Estimated by a model fitted to DFT

Formula	Theory	Remark	Result
Si-terminated Ti3SiC2(0001) (312 MAX structure)–Tl(0001) interface	surrogate r²SCAN+rVV10	this method has passed no lab check, and failed one on pairs that react	interfacial cleavage energy 1.31 J/m2
Ni3Se2(01-12) [R32] deposited on ZrO2(100) [P42/nmc]	surrogate r²SCAN+rVV10	this method failed a lab check: work of separation	work of separation (WoS) 0.37 J/m2
Mo2N(001) (anti-anatase structure)–Be(0001) interface	surrogate r²SCAN+rVV10	this method has passed no lab check, and failed one on pairs that react	interfacial cleavage energy 3.27 J/m2
RuGa2(001) [Fddd] deposited on FeBO3(0001) [R-3c]	surrogate r²SCAN+rVV10	-	work of separation (WoS) 1.57 J/m2
P4/mmm MnIr(110) on Pnma IrSi(011)	surrogate r²SCAN+rVV10	-	work of separation (WoS) 3.87 J/m2
NiTe2(0001) [P-3m1] deposited on Sn(100) [I41/amd]	surrogate r²SCAN+rVV10	-	work of separation (WoS) 0.68 J/m2
Mo3B2(100) [P4/mbm] deposited on HfGe2(010) [Cmcm]	surrogate r²SCAN+rVV10	-	work of separation (WoS) 3.79 J/m2
Ta2Se3(10-1) [P21/m] deposited on Mo3Te4(01-12) [R-3]	surrogate r²SCAN+rVV10	-	work of separation (WoS) 0.52 J/m2
AuSn4(010) [Ccce] deposited on Ta5B6(010) [Cmmm]	surrogate r²SCAN+rVV10	-	work of separation (WoS) 2.18 J/m2
I4/m Ti5Te4(110) on P42/mnm TiO2(100)	surrogate r²SCAN+rVV10	this method failed a lab check: work of separation	work of separation (WoS) 0.67 J/m2
Mg(0001) [P63/mmc] deposited on InVO4(010) [Cmcm]	surrogate r²SCAN+rVV10	this method failed a lab check: work of separation	work of separation (WoS) 1.99 J/m2
Cmc21 Mg2PN3(100) on P63/mmc BaAgP(10-12)	surrogate r²SCAN+rVV10	-	work of separation (WoS) 0.92 J/m2